Machine-learning estimates, not calculations

β-Si3N4 [P63/m], As on Si's site next to C on N's site by estimated HSE (remark: shallow levels aren't counted) → (1+/2+) double donor level above the valence band 0.32 eV
monoclinic hafnium(IV) oxide, sulfur interstitial migration, net charge 0 by ML-predicted r²SCAN → migration barrier 1.64 eV